Surrogate-model predictions

[ML-r2SCAN+rVV10] P4/mmm NbRu(101) on R3m RbIO3(11-20) (remark: this method failed a lab check: work of separation): W_sep = 3.5 J/m2
[ML-r2SCAN+rVV10] HfB2(10-11) (P6/mmm) on top of Co(111) (Fm-3m): W_sep = 4.3 J/m2
[ML-r2SCAN+rVV10] TaNi3(100) (Pmmn) on top of YFeO3(110) (Pnma) (remark: this method failed a lab check: work of separation): W_sep = 2.8 J/m2
[ML-r2SCAN+rVV10] TaSi2(10-10) (P6422) on top of Os(0001) (P63/mmc): W_sep = 4.3 J/m2
[ML-r2SCAN+rVV10] PtCoO2(0001) (R-3m) on top of TiGe2(111) (Fddd): W_sep = 4.6 J/m2
[ML-r2SCAN+rVV10] PtTe2(0001) (P-3m1) on top of Ta2N(11-2-1) (P-31m): W_sep = 1.7 J/m2
[ML-r2SCAN+rVV10] CuAlS2(101) (I-42d) on top of Lu2Si2O7(010) (C2/m): W_sep = 1 J/m2
[ML-r2SCAN+rVV10] Be(0001) coating on LaInO3(100) (remark: this method failed a lab check: a work of adhesion's change between two substrates): W_sep = 1.9 J/m2
[ML-r2SCAN+rVV10] Mo(110) (Im-3m) on top of LaN(100) (Fm-3m) (remark: this method failed a lab check: work of separation): W_sep = 2.4 J/m2
[ML-r2SCAN+rVV10] NaBr(110) (Fm-3m) on top of RbHoSe2(10-14) (R-3m): W_sep = 0.4 J/m2
[ML-r2SCAN+rVV10] Pm-3m NiAl(110) on I-4 Cu2ZnGeTe4(001) (remark: this method failed a lab check: work of separation): W_sep = 1.5 J/m2
[ML-r2SCAN+rVV10] LaCd(111) (Pm-3m) on top of Ta2O5(100) (C2/c) (remark: this method failed a lab check: work of separation): W_sep = 1.7 J/m2
[ML-r2SCAN+rVV10] P63/mmc C(0001) on F-43m GaN(111)A (remark: this method failed a lab check: work of separation): W_sep = 0.7 J/m2
[ML-r2SCAN+rVV10] Gd2Ti2O7(100) (Fd-3m) on top of Ba2OTe(001) (P4/nmm): W_sep = 0.7 J/m2
[ML-r2SCAN+rVV10] ScSb(100) (Fm-3m) on top of Cr(100) (Im-3m): W_sep = 2.5 J/m2
[ML-r2SCAN+rVV10] Pm-3m NiAl(110) on I-42m Cu2HgSiTe4(001) (remark: this method failed a lab check: work of separation): W_sep = 0.9 J/m2